Machine-learning estimates, not calculations

{"compound": "Fm-3m Au(100) on R-3m KErS2(0001)", "method": "surrogate r2SCAN+rVV10", "remark": "this method failed a lab check: work of separation", "ideal work of separation (W_sep) [J/m²]": 0.4}
{"compound": "tetragonal ZrSiS(001)/cubic NdSe(100) junction", "method": "surrogate r2SCAN+rVV10", "ideal work of separation (W_sep) [J/m²]": 1}